ML estimates for known or invented materials (not first-principles results)

Sr3Pt2Ga3 (Cmcm) by ML-r²SCAN → interband ε2 (3 eV) 7.4
YPd3Zn2 (P63/mmc) by ML-r²SCAN → universal anisotropy index 0.23
MnNiZnRh (F-43m) by ML-r²SCAN → density 9 g/cm³
TaTi4W7S32 (P-1) by ML-r2SCAN+U → magnetic moment 0.00 μB per atom
Sr4SnSe5 (I4) by ML-r2SCAN+rVV10 and r2SCAN → largest harvesting figure 0.2 GPa
CaMgAuAl (C2/m) by ML-r²SCAN → interband ε2 (5 eV) 3.8
HfScRuSi2 (I-4m2) by ML-r²SCAN → reflectance (550 nm) 52 %
CaZnPF (Fm-3), at 300 kelvin by ML-r²SCAN → frequency below which heat is carried (50%) 59 cm-1
CaGeS2 (Pmc21) by ML-r²SCAN → vibrational free energy (298 K) -14 meV/atom
Cs2AgCd (Cmcm) by ML-r²SCAN → reflectance (550 nm) 41 %
LaBiO2Br2 (P4mm) by ML-r2SCAN+rVV10 → estimated least direct gap 2.9 eV
AgBi2PdO8 (Cmmm) by ML-r²SCAN → elastic constant (C11) 301 GPa
CaMnGa5Ge3 (Pnma) by ML-r²SCAN → cohesive energy 3.3 eV/atom
Sr4OS3 (Pmm2) by ML-r²SCAN → r2SCAN gap without the coupling 2.9 eV
Sn4CoRe2O12 (Cmcm) by ML-r2SCAN+U → mean phonon frequency 332 cm-1
V2CaGe2 (P4/mmm) by ML-r²SCAN → bulk over shear modulus 1.4